TiAu6In (C2/m) by ML-DFT-r2SCAN => unscreened plasma frequency 3.55 eV